Estimates, from a fitted model

ML-estimated hardness [GPa]:
Pd$_{3}$Si, 4.6
Sr$_{3.75}$Pb$_{0.25}$PdO$_{6}$, 6.7
CaFe$_{5}$ (P6/mmm, hexagonal), 3.6
CeSi6, 7.1
Si$_{0.5}$Mo$_{3}$As$_{0.5}$, 11
Rh$_{3}$Se$_{2}$ (R32, rhombohedral), 4.0
perovskite-type ErRh3C, 4.3
La$_{2}$RhAl$_{2}$Sn, 5.0
MgFe$_{2}$ (P6$_{3}$/mmc, hexagonal), 4.7
Ta$_{2}$In$_{3}$CuSe$_{2}$, 2.4
Ti$_{0.57}$Nb$_{0.43}$B$_{2}$, 25
MnSi$_{2}$ (manganese disilicide) (P6$_{2}$22, hexagonal), 12
BeSiP2, 13
Lu$_{4}$SiFe$_{6}$C$_{6}$, 10
Ba2BiSe4O, 1.7
NdB$_{12}$ (neodymium dodecaboride) (Fm$\bar{3}$m, cubic), 34